Approximate values: calculated results with some random noise added.

Q: What is the approximate r²SCAN activation barrier for migration along the (2 0 -1) plane (upper bound) for migration of the calcium interstitial in Ga$_{2}$O$_{3}$ (gallium oxide) (C2/m, β-phase, q = +2)? A: about 1.5 eV.
Note that the approximate r²SCAN activation barrier for migration along the (1 0 0) plane (upper bound) for F migration by the vacancy mechanism in Al2O3 (C2/m, θ-phase, on O's site, paired with a vacancy of O, charge +3) (remark: The guest and the vacancy have formal charges of one sign, so they may repel, and be kept together only by the definition) is about 2.18 eV.
Property: upper bound on the 3D migration barrier; system: ruthenium-vacancy-assisted migration of ruthenium-site tin in Ru (ruthenium) (P6$_{3}$/mmc, hcp); approximate r²SCAN value: 2.80 eV.
If you need the activation barrier for migration along the (0 1 0) plane (upper bound) for migration of the chromium interstitial in HfO$_{2}$ (hafnium oxide) (Pca2$_{1}$, polar orthorhombic, q = +3, unpaired electrons: 3), approximate r²SCAN gives 3.7 eV.
The table lists the approximate r²SCAN upper bound on the 3D migration barrier for migration of the hafnium interstitial in Ga$_{2}$O$_{3}$ (gallium oxide) (C2/m, β-phase, q = +4) (remark: In r2SCAN a form with the displaced host atom further from the guest, or the host further rearranged, lies up to 0.4 eV below the lowest compact form) as about 1.9 eV.
With approximate r²SCAN, the activation barrier for migration along the (0 1 0) plane (upper bound) for migration of the gold interstitial in HfZrO$_{4}$ (HZO) (Pc, ordered ferroelectric, q = +3) (remark: r2SCAN's barrier changed by +0.33 eV from the smaller supercell to the larger, so it may not be converged in the cell's size) is 2.18 eV.
Density functional theory with approximate r²SCAN puts the upper bound on the 3D migration barrier for migration of the gallium interstitial in YF$_{3}$ (yttrium fluoride) (Pnma, orthorhombic, q = +1) at about 1.03 eV.
The upper bound on the 3D migration barrier for Ta migration by the interstitial mechanism in HfZrO4 (Pc, ordered ferroelectric, charge +5) (remark: The r2SCAN search in the smaller supercell gave a path whose top lies 0.3 eV above this path's highest saddle in that same cell; r2SCAN's barrier changed by -0.65 eV from the smaller supercell to the larger, so it may not be converged in the cell's size), according to approximate r²SCAN, is 3.53 eV.
Property: upper bound on the 3D migration barrier; system: migration of the potassium interstitial in ZrSiO$_{4}$ (zirconium silicate) (I4$_{1}$/amd, zircon-type, q = +1); approximate r²SCAN value: about 2.4 eV.
Our approximate r²SCAN estimate of the upper bound on the 3D migration barrier for migration of the iron interstitial in Al$_{2}$O$_{3}$ (alumina) (C2/m, θ-phase, q = +1, unpaired electrons: 3) is 2.31 eV.
Turning to oxygen-vacancy-assisted migration of oxygen-site nitrogen in HfO$_{2}$ (hafnium oxide) (Pca2$_{1}$, polar orthorhombic, q = +1), the approximate r²SCAN activation barrier for migration along the (0 1 0) plane (upper bound) amounts to about 1.7 eV.
When migration of the indium interstitial in Al$_{2}$O$_{3}$ (alumina) (C2/m, θ-phase, q = +3) (remark: The r2SCAN search in the smaller supercell gave a path whose top lies 0.5 eV above this path's highest saddle in that same cell; In r2SCAN a form with the displaced host atom further from the guest, or the host further rearranged, lies up to 0.5 eV below the lowest compact form; The r2SCAN search in 100 sites also met a path whose top is at only about 0.8 eV) is treated with approximate r²SCAN, the upper bound on the 3D migration barrier is 2.32 eV.
With the approximate r²SCAN functional, the upper bound on the 3D migration barrier for migration of the zinc interstitial in La$_{2}$O$_{3}$ (lanthanum oxide) (P-3m1, hexagonal, q = +2) (remark: The lowest form's or the saddle's largest moves, in the smaller cell and then in HSE06, add up to over 0.8 Å, so HSE06's value is less sure) works out to about 2.21 eV.
For the activation barrier for migration along the (0 1 0) plane (upper bound) for oxygen-vacancy-assisted migration of oxygen-site carbon in HfO$_{2}$ (hafnium oxide) (Pca2$_{1}$, polar orthorhombic, q = 0), the approximate r²SCAN value is 1.80 eV.
For lanthanum-vacancy-assisted migration of lanthanum-site aluminum in La$_{2}$O$_{3}$ (lanthanum oxide) (P-3m1, hexagonal, q = -3) (remark: The lowest form's or the saddle's largest moves, in the smaller cell and then in HSE06, add up to over 0.8 Å, so HSE06's value is less sure), approximate r²SCAN gives the upper bound on the 3D migration barrier as 2.7 eV.
Turning to migration of the silicon interstitial in AlN (aluminum nitride) (P6$_{3}$mc, wurtzite, q = 0), the approximate r²SCAN upper bound on the 3D migration barrier amounts to about 1.69 eV.
Note on oxygen-vacancy-assisted migration of oxygen-site sulfur in HfO$_{2}$ (hafnium oxide) (Pca2$_{1}$, polar orthorhombic, q = +2): activation barrier for migration along the (0 1 0) plane (upper bound) with approximate r²SCAN is about 1.86 eV.
